# Surrogate-model predictions for possibly hypothetical materials (not simulated directly)

With ML-DFT (r2SCAN), we obtain for Pd3B on top of In2AsP(001) an interfacial energy γ of 0.32 J/m^2.

Calculations on Ni2In3 on BP(001) with ML-DFT (r2SCAN) yield an interfacial energy γ of 1.21 J/m^2.

Calculations on Hf on top of AlN(10-10) with ML-DFT (r2SCAN) yield an interfacial energy γ of 0.70 J/m^2.

Calculations on Tl on top of c-BN(110) with ML-DFT (r2SCAN) yield an interfacial energy γ of 3.49 J/m^2.

With ML-DFT (r2SCAN), we obtain for Ti2AlC on top of 3C-SiC(110) an interfacial energy γ of 0.49 J/m^2.

Calculations on TiZn3 on H-terminated diamond(110) with ML-DFT (r2SCAN) yield an interfacial energy γ of 0.37 J/m^2.

Calculations on MoIr3 on top of c-BN(001) with ML-DFT (r2SCAN) yield an interfacial energy γ of 4.55 J/m^2.

With ML-DFT (r2SCAN), we obtain for IrSi on ZnO(000-1) an interfacial energy γ of 0.39 J/m^2.

With ML-DFT (r2SCAN), we obtain for Rh2Ge on top of Si(110), with Sc segregated at the interface an interfacial energy γ of -1.24 J/m^2.

With ML-DFT (r2SCAN), we obtain for CoSi on top of AlGaN2(0001) an interfacial energy γ of 2.00 J/m^2.

With ML-DFT (r2SCAN), we obtain for ZrCr2 on top of c-BN(110) an interfacial energy γ of 2.87 J/m^2.

Calculations on AuGa on Si(110) with ML-DFT (r2SCAN) yield an interfacial energy γ of 0.73 J/m^2.

Calculations on LaS on top of GaN(0001) with ML-DFT (r2SCAN) yield an interfacial energy γ of 1.42 J/m^2.

With ML-DFT (r2SCAN), we obtain for HfRh on CdSe(000-1) an interfacial energy γ of -0.05 J/m^2.

Calculations on ZrCr2 on top of 6H-SiC(000-1) with ML-DFT (r2SCAN) yield an interfacial energy γ of 0.48 J/m^2.

With ML-DFT (r2SCAN), we obtain for K on Ga2AsP(110) an interfacial energy γ of -0.09 J/m^2.